Estimated by a model fitted to DFT

{"formula": "TaSi₂ (10-10) with a TmTl (111) overlayer", "xc": "ML-estimated r2SCAN+rVV10", "separation work [J m⁻²]": 2.8}
{"formula": "AlB2-type YSi₂ (10-10) with an YRh₂ (100) overlayer", "xc": "ML-estimated r2SCAN+rVV10", "separation work [J m⁻²]": 3.66}
{"formula": "CaCN₂ (01-12) with a Fe₃Si (100) overlayer", "xc": "ML-estimated r2SCAN+rVV10", "remark": "this method failed a lab check: work of separation", "separation work [J m⁻²]": 1.14}
{"formula": "K (110)/In₂O₃ (110) (bixbyite type)", "xc": "ML-estimated r2SCAN+rVV10", "remark": "this method failed a lab check: a work of adhesion's change between two substrates", "ideal work of separation (W_sep) [J m⁻²]": 1.26}
{"formula": "Si₃Ge (112) [diamond structure (110)] with a Bi (01-12) overlayer", "xc": "ML-estimated r2SCAN+rVV10", "remark": "this method failed a lab check: work of separation", "separation work [J m⁻²]": 1.28}
{"formula": "KHoS₂ (0001) with an Ir (110) overlayer", "xc": "ML-estimated r2SCAN+rVV10", "remark": "this method failed a lab check: work of separation", "separation work [J m⁻²]": 0.67}
{"formula": "MgCN₂ (01-12) with a cubic C (100) overlayer", "xc": "ML-estimated r2SCAN+rVV10", "separation work [J m⁻²]": 1.52}
{"formula": "ScB₁₂ (111) with a PdSb₂ (111) overlayer", "xc": "ML-estimated r2SCAN+rVV10", "separation work [J m⁻²]": 2.94}
{"formula": "Ag (001)/fluorite-structured NiSi₂ (110)", "xc": "ML-estimated r2SCAN+rVV10", "remark": "this method has passed no lab check, and failed one on pairs that react", "ideal work of separation (W_sep) [J m⁻²]": 2.05}
{"formula": "MgBr₂ (0001) with a MgGeO₃ (11-1) overlayer", "xc": "ML-estimated r2SCAN+rVV10", "separation work [J m⁻²]": 0.28}
{"formula": "BaF₂ (110) with a Pb₃O₄ (110) overlayer", "xc": "ML-estimated r2SCAN+rVV10", "separation work [J m⁻²]": 0.38}
{"formula": "Ta (110)/C40-structured NbSi₂ (11−21)", "xc": "ML-estimated r2SCAN+rVV10", "remark": "this method has passed no lab check, and failed one on pairs that react", "ideal work of separation (W_sep) [J m⁻²]": 4.43}
{"formula": "YNi₂ (100) with a Ti₅Si₃ (10-10) overlayer", "xc": "ML-estimated r2SCAN+rVV10", "separation work [J m⁻²]": 3.75}
{"formula": "Cs₂SnCl₆ (100) with an Ag (110) overlayer", "xc": "ML-estimated r2SCAN+rVV10", "remark": "this method failed a lab check: work of separation", "separation work [J m⁻²]": 0.27}
{"formula": "Im-3m W(111) on Pm-3m KMgH3(110)", "xc": "ML-estimated r2SCAN+rVV10", "remark": "this method failed a lab check: work of separation", "separation work [J m⁻²]": 1.89}
{"formula": "Zr (0001) with a HoRh (110) overlayer", "xc": "ML-estimated r2SCAN+rVV10", "separation work [J m⁻²]": 3.23}
{"formula": "LaAsTe (001) with a UO₃ (100) overlayer", "xc": "ML-estimated r2SCAN+rVV10", "separation work [J m⁻²]": 1.28}
{"formula": "Pm-3m ZrRh3(111) on P6/mmm La10Si8O3(10-10)", "xc": "ML-estimated r2SCAN+rVV10", "separation work [J m⁻²]": 3.31}
{"formula": "P6/mmm ThIr5(0001) on P63/mmc K3Sb(0001)", "xc": "ML-estimated r2SCAN+rVV10", "remark": "this method failed a lab check: work of separation", "separation work [J m⁻²]": 1.62}
{"formula": "GdScO₃ (100) with a Sb₂S₃ (100) overlayer", "xc": "ML-estimated r2SCAN+rVV10", "separation work [J m⁻²]": 0.68}
{"formula": "RbTmO₂ (0001) with a BaCu₂O₂ (001) overlayer", "xc": "ML-estimated r2SCAN+rVV10", "separation work [J m⁻²]": 0.54}
{"formula": "PdAs₂ (110) with a LiTl (110) overlayer", "xc": "ML-estimated r2SCAN+rVV10", "separation work [J m⁻²]": 1.44}
{"formula": "LaPb₃ (100) with a TiAl (001) overlayer", "xc": "ML-estimated r2SCAN+rVV10", "separation work [J m⁻²]": 2.58}
{"formula": "CuS (0001) with a Zr₅Al₃C (10-11) overlayer", "xc": "ML-estimated r2SCAN+rVV10", "separation work [J m⁻²]": 3.14}